Estimates for ideal, clean interfaces

1. TaIr3(100) grown on RhSi(100): estimated r2SCAN+rVV10 work of separation per unit area 4.16 J m-2
2. Ta2C(0001) grown on Cu3Sn(100): estimated r2SCAN+rVV10 work of separation per unit area 3.9 J m-2
3. AcCl3(10-10) grown on Mg4Ta2O9(0001): estimated r2SCAN+rVV10 work of separation per unit area 0.29 J m-2
4. Im-3m Li(111) on P-3c1 Mg4Nb2O9(0001): estimated r2SCAN+rVV10 (remark: this method failed a lab check: work of separation) work of separation per unit area 1.5 J m-2
5. Fm-3m BaSe(100) on Fm-3m Rb2TeCl6(100): estimated r2SCAN+rVV10 work of separation per unit area 0.2 J m-2
6. Ba3V2O8(0001) grown on hexagonal MoS2(0001): estimated r2SCAN+rVV10 work of separation per unit area 0.3 J m-2
7. BaNiF6(10-10) grown on PtS(001): estimated r2SCAN+rVV10 work of separation per unit area 0.65 J m-2
8. BaNbO3(100) grown on BaHCl(001): estimated r2SCAN+rVV10 (remark: this method failed a lab check: work of separation) work of separation per unit area 0.43 J m-2